ML-r2SCAN+rVV10 gives La32Co3AsPb [#156] an energy of formation of -0.11 eV/atom.
ML-HSE06 + spin-orbit coupling predicts that the Zn0.0625Mg0.9375Se0.9375Te0.0625/In0.75Al0.25As0.3125P0.6875 interface grown on ZnSe0.9375Te0.0625(110) (remark: this method failed a lab check) has a hole barrier from the first layer into the second of -1.14 eV.
ML-r2SCAN+rVV10 with HSE06 band edges gives orthorhombic Sb2S3 (100) covered by hexagonal Hf5Si3 (0001) (remark: this method failed a lab check) an electron barrier of 0.67 eV.
ML-r2SCAN+rVV10 with HSE06 band edges gives β-SiB3 (110) on a cubic YN (100) substrate a valence offset (film less substrate) of 0.25 eV.
ML-DFT-r2SCAN gives Ti3CrFe2 [#65] a shear modulus of 82 GPa.
ML-DFT-r2SCAN predicts that Li3MgCu2GaSi [#115] has an energy of formation of -0.23 eV/atom.
ML-r2SCAN+rVV10 predicts that amorphous Zn47P27Mo26 oxide (remark: a learned potential made the glass) has a formation energy of -2.18 eV/atom.
ML-DFT-r2SCAN gives Ba5Ca2La3Pt10 [P-4m2] a shear modulus of 24.1 GPa.
ML-DFT-HSE06 gives the (111) surface plane of Ca2C [#225] (from the bulk band edges) an ionization energy of 2.53 eV.
ML-DFT-r2SCAN predicts that the Ag–Bi antisite pair in Ag2Bi10TeP [#26] (charge: 0) has an energy to exchange two nearby atoms of 0.46 eV.
ML-r2SCAN+rVV10 with HSE06 band edges gives F-43m VFeSb(110) on Pnnm InS(010) a valence offset (film less substrate) of 0.53 eV.
ML-RPBE gives the (101) surface plane of Mg8Bi [#139] an adsorption energy of OH by RPBE of -1.55 eV.
ML-r2SCAN+rVV10 gives Cs2Cu2NpTe4 [#12] a bulk modulus of 29.0 GPa.
ML-DFT-r2SCAN gives Ta2Zr [#69] a shear modulus of 44.0 GPa.
ML-DFT-r2SCAN gives ScTi5 [#191] an energy of formation of 0.06 eV/atom.
ML-DFT-r2SCAN gives the (001) surface plane of CdCuO2 [#115] an ionization energy of 4.22 eV.
ML-DFT-r2SCAN predicts that Pt5SnAl [#123] has a shear modulus of 76 GPa.
ML-DFT-r2SCAN predicts that a neutral vacancy on the Bi sublattice (VBi) in Nb2Co2GaBi [#122] (Bi-rich) has a defect formation energy of 4.59 eV.
ML-r2SCAN+D3 gives Se0.71Si0.21Ge0.08 glass (remark: a learned potential made the glass) a formation energy of -0.29 eV/atom.
ML-DFT-HSE06 predicts that a N-for-Te substitution (NTe) in WTe2 [#194] (remark: further charges may be stable) has a transition level above valence band (0/-1) of 0.46 eV.
ML-DFT-HSE06 gives RbMnBr3 [#166] an electronic permittivity of 3.20.
ML-G0W0 with spin-orbit coupling predicts that Ba3HfSi2Ge3O15 [#2] has a predicted band gap of 6.72 eV.
ML-r2SCAN+rVV10 with HSE06 band edges gives SiC (100) [F-43m] on an orthorhombic Ag2SiO3 (001) substrate a valence offset (film less substrate) of 0.60 eV.
ML-r2SCAN+U predicts that Sr3FeWO7 [#107] has a shear modulus of 63 GPa.
ML-r2SCAN+rVV10 with HSE06 band edges predicts that an interstitial H atom (H_i) in Na2S [#225] (in the growth that favours it most) (remark: further charges may be stable) has a formation energy with Fermi level in mid gap of 1.65 eV.
ML-r2SCAN with HSE06 band edges predicts that a Cd-for-Er substitution (CdEr) in KErO2 [#166] (in the growth that favours it most) (remark: further charges may be stable) has a formation energy with Fermi level in mid gap of -0.34 eV.
ML-DFT-r2SCAN gives yttrium dissolved at low concentration in Sn [#141] a heat of solution from its element of -1.18 eV.
ML-DFT-r2SCAN gives Ge and Ni on each other's sites in Ge3Ni [Pm-3n] (charge: 0) an energy to exchange two nearby atoms of 1.69 eV.
ML-DFT-r2SCAN gives Sc2Tl9Rh6 [#67] a plasma frequency of 2.57 eV.
ML-HSE06 + spin-orbit coupling predicts that In0.25Al0.125Ga0.625As0.8125P0.1875/Al0.4375Ga0.5625As on GaAs(001) (remark: this method failed a lab check) has an electron barrier from the first layer into the second of 0.37 eV.
ML-DFT-r2SCAN predicts that the (10-10) surface plane of Ti5Al8B26 [#191] has a work function of 4.29 eV.
ML-r2SCAN+rVV10 gives an orthorhombic BaPdS2 (010)/cubic YSe (100) junction (remark: this method failed a lab check) a work of separation of 1.19 J/m².